Surrogate-model predictions for real and hypothetical materials (not simulated directly):

Sc2Co15W2 (R-3m) / ML-GGA-PBEsol / largest atomic magnetic moment 1.28 μ_B
Zn₁₀CrCu₁₀Ru₇O₄₀ (P1, No. 1) / ML-r²SCAN+U / largest atomic magnetic moment 1.88 μ_B
CrRu₃O₆ (Cmm2, No. 35) / ML-r²SCAN+U / largest atomic magnetic moment 2.57 μ_B
BaCrSb (P4/nmm, No. 129) / ML-r²SCAN+rVV10 / largest atomic magnetic moment 3.9 μ_B